ML-r2SCAN+rVV10 predicts that UP4S12 (101) [I4_1/a] has an ionization potential of 6.28 eV. ML-r2SCAN and HSE06 predicts that KNd2OsO6 [P21/c] has an electronic permittivity of 4.21. an ML model of a dielectric-dependent hybrid + SOC predicts that the junction between β-(In0.125Ga0.875)2O3 and β-AlIn0.25Ga0.75O3, strained to β-Al1.5In0.5O3 (−201) (remark: this method failed a lab check) has an electron barrier from the first layer into the second of 0.65 eV. ML-r²SCAN gives Sn-doped Al at 500 K a free energy of segregation to grain boundaries of -0.67 eV. ML-HSE06 + SOC predicts that Si0.28125Ge0.71875/Si0.6875Ge0.3125 on Ge(001) (remark: this method failed a lab check) has an electron barrier from the first layer into the second of -0.41 eV. ML-HSE06 + SOC predicts that MgS0.25Se0.75/Hg0.25Zn0.375Mg0.375S0.4375Se0.5625 on InP(001) (remark: this method failed a lab check) has an electron barrier from the first layer into the second of -0.97 eV. ML-RPBE gives Ag10Sb3Te3 (11-21) [P-62m] an adsorption energy of Cl by RPBE of -0.33 eV. ML-r²SCAN gives diiron phosphide [Pnma] a mean linear thermal expansion at 300 K of 11.8 ppm/K.